Neural-network predictions.

## tetragonal Ag1 Co4 Mn2 Pt7 Sr3 in P-4m2, no. 115
ML-r²SCAN results
free-carrier plasma frequency: 3.03 eV

## tetragonal Al2 Ni9 Si1 in P4/mmm, no. 123
ML-r²SCAN results
free-carrier plasma frequency: 3.14 eV